Estimated by a model fitted to DFT

* hexagonal NdGa2(0001)/monoclinic ScAl3N4(010) [wurtzite (11-20)] junction: ML-predicted r2SCAN+rVV10 (remark: this method failed a lab check: work of separation) work of separation 1.9 J/m²
* P4/mbm V3B2(100) on P63/mmc Re(10-10): ML-predicted r2SCAN+rVV10 work of separation 5.58 J/m²
* Pbam Ru5Si3(110) on P63/mmc Zn(0001): ML-predicted r2SCAN+rVV10 work of separation 3.08 J/m²
* Mo(110) on top of MoB2(10−14): ML-predicted r2SCAN+rVV10 (remark: this method has passed no lab check, and failed one on pairs that react) work of separation 4.39 J/m²
* Pnnm CrB4(001) on P63/mmc Ti2InN(0001): ML-predicted r2SCAN+rVV10 work of separation 5.33 J/m²
* cubic CoAl(110)/tetragonal ZnSnAs2(110) junction: ML-predicted r2SCAN+rVV10 (remark: this method failed a lab check: work of separation) work of separation 1.97 J/m²
* trigonal NiTe2(0001)/cubic MgAu(100) junction: ML-predicted r2SCAN+rVV10 work of separation 1.49 J/m²
* hexagonal Sm(0001)/hexagonal ZnO(10-10) junction: ML-predicted r2SCAN+rVV10 (remark: this method failed a lab check: work of separation) work of separation 2.58 J/m²
* hexagonal Mg(10-11)/body-centered tetragonal In(110) junction: ML-predicted r2SCAN+rVV10 work of separation 1.26 J/m²
* Im-3m W(110) on P-4m2 InGaP2(112) [zincblende (110)]: ML-predicted r2SCAN+rVV10 (remark: this method failed a lab check: work of separation) work of separation 3.06 J/m²
* P-3m1 CaCd2Sb2(0001) on P42/mnm TiO2(101): ML-predicted r2SCAN+rVV10 work of separation 0.51 J/m²
* P6/mmm LaCu2(10-11) on Pbam Bi2Al4O9(010): ML-predicted r2SCAN+rVV10 (remark: this method failed a lab check: work of separation) work of separation 1.59 J/m²
* hexagonal Pt2B(0001)/cubic LaRu2(110) junction: ML-predicted r2SCAN+rVV10 work of separation 3.66 J/m²
* β-PbF2(110)/trigonal SrMg2Bi2(0001) junction: ML-predicted r2SCAN+rVV10 work of separation 0.95 J/m²
* L12 HfIr3(111)/tetragonal SnO2(101) junction: ML-predicted r2SCAN+rVV10 (remark: this method failed a lab check: work of separation) work of separation 3.01 J/m²
* I4/mmm In(110) on Fm-3m InTe(100): ML-predicted r2SCAN+rVV10 work of separation 0.66 J/m²
* Y(0001) on top of WSi2(101): ML-predicted r2SCAN+rVV10 (remark: this method has passed no lab check, and failed one on pairs that react) work of separation 3.42 J/m²
* cubic YIr2(100)/B2 TbMg(100) junction: ML-predicted r2SCAN+rVV10 work of separation 3.94 J/m²
* TiO2(110) [P42/mnm]/tetragonal Ba2HfS4(110) junction: ML-predicted r2SCAN+rVV10 work of separation 0.97 J/m²
* cubic MgPd(100)/tetragonal Sr2TiO4(001) junction: ML-predicted r2SCAN+rVV10 (remark: this method failed a lab check: work of separation) work of separation 1.01 J/m²
* cubic LaPd3(100)/cubic InAs(100) junction: ML-predicted r2SCAN+rVV10 (remark: this method failed a lab check: work of separation) work of separation 3.12 J/m²
* ferroelectric orthorhombic ZrO2(100)/orthorhombic Ca3VN3(100) junction: ML-predicted r2SCAN+rVV10 work of separation 1.41 J/m²
* monoclinic CuAl(11-2)/cubic Ti2C(110) junction: ML-predicted r2SCAN+rVV10 work of separation 4.04 J/m²
* hexagonal AuSn(10-11)/bcc Mo(111) junction: ML-predicted r2SCAN+rVV10 work of separation 3.15 J/m²
* orthorhombic SrSn(111)/fcc Co(111) junction: ML-predicted r2SCAN+rVV10 work of separation 2.13 J/m²
* orthorhombic Pd3B(001)/orthorhombic ScGe(001) junction: ML-predicted r2SCAN+rVV10 work of separation 2.69 J/m²
* Ir(111) on YB-ended YB2(11−21) (aluminium diboride structure): ML-predicted r2SCAN+rVV10 (remark: this method has passed no lab check, and failed one on pairs that react) work of separation 4.56 J/m²
* CrB-type TaB(111)/orthorhombic Ag3Sn(001) junction: ML-predicted r2SCAN+rVV10 work of separation 2.41 J/m²
* cubic TbNiSb(110)/half-Heusler TaRuSb(110) junction: ML-predicted r2SCAN+rVV10 work of separation 3.43 J/m²
* fcc Pt(110)/β-W(110) junction: ML-predicted r2SCAN+rVV10 work of separation 6.01 J/m²
* CsCl-type LiTl(111)/hexagonal Ru(10-11) junction: ML-predicted r2SCAN+rVV10 work of separation 2.74 J/m²
* cubic ScAl3(111)/tetragonal CuInSe2(103) junction: ML-predicted r2SCAN+rVV10 (remark: this method failed a lab check: work of separation) work of separation 1.57 J/m²